# Estimates from a network trained on simulations

When Sc7Al24CrO48 (#72) is calculated with ML-DFT-r2SCAN, the predicted band gap is 2.88 eV. We ran ML-DFT-HSE06 on Sr2AuF6 (#64) and found that its predicted band gap is 3.17 eV.